Within ML-r2SCAN, the (201) facet of B2CoMg2Rh5 (space group #127) is found to have a *CO adsorption energy ΔE from r2SCAN of -2.26 eV. Within an ML model of the study of adsorption in HSE06 (starting from r²SCAN's structures), the (010) facet of NbO5P (space group #20) is found to have a CO adsorption energy (HSE06) of -0.57 eV. The (111) facet of N6Pt19Ti13 (space group #221) was studied in an ML model of the study of adsorption in HSE06 (starting from r²SCAN's structures), where its HSE06 ΔE_ads(H) equals -0.84 eV. Within ML-RPBE, the (131) facet of Cr2Te (space group #12) is found to have an Ead of S using RPBE of -1.09 eV. Within ML-RPBE, the (10-1) surface of Tm2GeO5 (space group C2/c) is found to have an Ead of S using RPBE of 0.90 eV. Within an ML model of the study of adsorption in HSE06+D4 (starting from r²SCAN's structures), the (111) facet of NiO8Se3Zn (space group #5) is found to have a S* adsorption energy ΔE_ads (hybrid DFT, HSE06+D4) of 0.93 eV. The (10-14) surface of ScTi5C4N2 (space group P-3m1) was studied in an ML model of the study of adsorption in HSE06 (starting from r²SCAN's structures), where its HSE06 ΔE_ads(S) equals -1.23 eV. Within an ML model of the study of adsorption in HSE06+D4 (starting from r²SCAN+rVV10's structures), the (110) facet of Pb3S4Sn (space group #221) is found to have an O* adsorption energy ΔE_ads (hybrid DFT, HSE06+D4) of 1.79 eV. Within an ML model of the study of adsorption in HSE06 (starting from r²SCAN's structures), the (010) surface of Ba2SiC (space group Fmm2) is found to have a HSE06 ΔE_ads(N) of -0.71 eV. Within an ML model of the study of adsorption in HSE06 (starting from r²SCAN's structures), the (110) surface of Ra3Mg4Mn2O12 (space group Pca21) is found to have an OH adsorption energy (HSE06) of 0.53 eV. The (100) surface of Ba8MgAu2 (space group C2/m) was studied in ML-r2SCAN, where its sulfur adsorption energy calculated with the r²SCAN functional equals -3.43 eV. Within an ML model of the study of adsorption in HSE06 (starting from r²SCAN's structures), the (001) facet of LaPt2Sn2 (space group #129) is found to have a CO adsorption energy (HSE06) of -1.13 eV. Within ML-RPBE, the (0001) surface of Ca5V15Re6Ir2I4Cl4 (space group R3m) is found to have an Ead of H using RPBE of -0.15 eV. The (10-12) facet of AsBaPd (space group #194) was studied in ML-r2SCAN, where its hydrogen adsorption energy calculated with the r²SCAN functional equals -0.27 eV. The (201) facet of GeNiZn2 (space group #123) was studied in ML-RPBE, where its RPBE adsorption energy of CO equals -0.81 eV. The (001) facet of Al2Ga5Y (space group #139) was studied in ML-r2SCAN, where its hydrogen adsorption energy calculated with the r²SCAN functional equals 0.16 eV. The (010) surface of Mg7PtO8 (space group Pmn21) was studied in an ML model of the study of adsorption in HSE06+D4 (starting from r²SCAN's structures), where its OH adsorption energy (HSE06+D4) equals 0.71 eV. Within an ML model of the study of adsorption in HSE06+D4 (starting from r²SCAN's structures), the (110) surface of UW4Al8 (space group I4/mmm) is found to have an OH adsorption energy (HSE06+D4) of -1.30 eV. The (100) facet of C14Lu9V6 (space group #12) was studied in an ML model of the study of adsorption in HSE06 (starting from r²SCAN's structures), where its HSE06 ΔE_ads(H) equals -1.35 eV. Within an ML model of the study of adsorption in HSE06+D4 (starting from r²SCAN's structures), the (411) surface of Ba6CaMg (space group I4/mmm) is found to have a H* adsorption energy ΔE_ads (hybrid DFT, HSE06+D4) of -0.82 eV. The (010) surface of Hf5Ta5Nb10Si12 (space group Cm) was studied in ML-RPBE, where its Ead of H using RPBE equals -1.00 eV. The (0001) facet of B4Os3 (space group #194) was studied in ML-r2SCAN, where its carbon adsorption energy calculated with the r²SCAN functional equals 1.69 eV. Within ML-r2SCAN, the (10-1) facet of IrRhSc4 (space group #15) is found to have a *CO adsorption energy ΔE from r2SCAN of -2.77 eV. Within ML-BEEF-vdW, on RPBE's structures, the (131) facet of MnSb3Ti2 (space group #65) is found to have a ΔE_ads of H* (DFT, BEEF-vdW) of -0.42 eV.